According to ML-r²SCAN+rVV10 with HSE06 band edges, Sr-terminated SrSnO3(010) covered by Zn(0001) has an electron barrier of 0.4 eV.